Rough figures, taken from calculations and perturbed at random.

Estimated impurity segregation energy (interface minus bulk Al0.25Ga0.75N) for S in place of N at the interface of Al0.25Ga0.75N on GaN(0001) (2.85×10¹⁴ per cm²) (approximate r2SCAN): about -0.1 eV.
The approximate r2SCAN prediction for the impurity segregation energy (interface minus bulk Al0.5Ga0.5As) of the Al0.5Ga0.5As/GaAs(001) heterojunction with an interfacial Te_As defect (areal density 1.56 × 10¹⁴ cm⁻²) is -0.04 eV.
The predicted impurity segregation energy (interface minus bulk Si0.5Ge0.5) for interstitial Cu at the Si0.5Ge0.5/Si(111) interface (areal density 0.65 × 10¹⁴ cm⁻²) (remark: another sort of site lies lower; the alloy is an ordered stand-in), using approximate r2SCAN, is about -0.22 eV.
The entry for interstitial Cl at the GaAs/Ge(110) interface (areal density 1.46 × 10¹⁴ cm⁻²) records the approximate r2SCAN E_seg (from bulk Ge) as -0.4 eV.
For Mg incorporated on Al or Ga sites at the Al0.25Ga0.75N/GaN(0001) heterojunction interface (areal density 2.85 × 10¹⁴ cm⁻²), approximate r2SCAN gives the impurity segregation energy (interface minus bulk GaN) as 0.0 eV.
When P in place of Ge or Si at the interface of Ge on Si(001) (0.84×10¹⁴ per cm²) is treated with approximate r2SCAN, the E_seg (from bulk Ge) is about -0.3 eV.
We consider the In0.5Al0.5As/In0.5Ga0.5As(001) heterojunction with an interfacial C_As defect (areal density 1.44 × 10¹⁴ cm⁻²), for which the approximate HSE06 impurity segregation energy (interface minus bulk In0.5Al0.5As) is -0.08 eV.
If you need the impurity segregation energy (interface minus bulk Si0.5Ge0.5) for substitutional Pb on Ge or Si sites at the Si0.5Ge0.5/Si(001) interface (areal density 0.84 × 10¹⁴ cm⁻²) (remark: the alloy is an ordered stand-in), approximate r2SCAN gives 0.0 eV.
Within the approximate HSE06 approximation, the E_seg (from bulk Si) for substitutional Mg on Ge or Si sites at the Si0.5Ge0.5/Si(111) interface (areal density 1.95 × 10¹⁴ cm⁻²) (remark: the alloy is an ordered stand-in) takes the value -0.54 eV.
Going by approximate r2SCAN, the E_seg (from bulk Ge) for the Ge/Si(001) heterojunction with O incorporated interstitially at the interface (areal density 1.69 × 10¹⁴ cm⁻²) (remark: a nearly equal site gives another shift) should be about -1.65 eV.
If approximate r2SCAN is used for interstitial Br at the Si0.5Ge0.5/Si(110) interface (areal density 0.6 × 10¹⁴ cm⁻²) (remark: another sort of site lies lower; the alloy is an ordered stand-in), the resulting impurity segregation energy (interface minus bulk Si0.5Ge0.5) is 0.0 eV.
The approximate HSE06 impurity segregation energy (interface minus bulk InP) for Bi incorporated on As or P sites at the In0.5Al0.5As/InP(001) heterojunction interface (areal density 1.43 × 10¹⁴ cm⁻²) is -0.05 eV.
For the impurity segregation energy (interface minus bulk AlAs) for F as an interstitial at the interface of AlAs on GaAs(001) (0.78×10¹⁴ per cm²), the approximate r2SCAN value is -0.16 eV.
In this work, the impurity segregation energy (interface minus bulk In0.25Ga0.75N) for the In0.25Ga0.75N/GaN(0001) heterojunction with an interfacial P_N defect (areal density 2.85 × 10¹⁴ cm⁻²) at the approximate r2SCAN level is -0.14 eV.
Density functional theory with approximate HSE06 puts the impurity segregation energy (interface minus bulk In0.5Ga0.5As) for Zn incorporated on Ga or In sites at the In0.5Ga0.5As/InP(001) heterojunction interface (areal density 1.43 × 10¹⁴ cm⁻²) at about 0.05 eV.
Note that the approximate r2SCAN impurity segregation energy (interface minus bulk Al0.25Ga0.75N) for the Al0.25Ga0.75N/GaN(0001) heterojunction with an interfacial P_N defect (areal density 2.85 × 10¹⁴ cm⁻²) is -0.39 eV.
The impurity segregation energy (interface minus bulk InP) that approximate r2SCAN assigns to Ge incorporated on Al or In sites at the In0.5Al0.5As/InP(001) heterojunction interface (areal density 0.72 × 10¹⁴ cm⁻²) is about -0.1 eV.
Here the impurity segregation energy (interface minus bulk GaN) for Fe in place of Al or Ga at the interface of AlN on GaN(0001) (2.85×10¹⁴ per cm²) is given by approximate r2SCAN as about -0.11 eV.
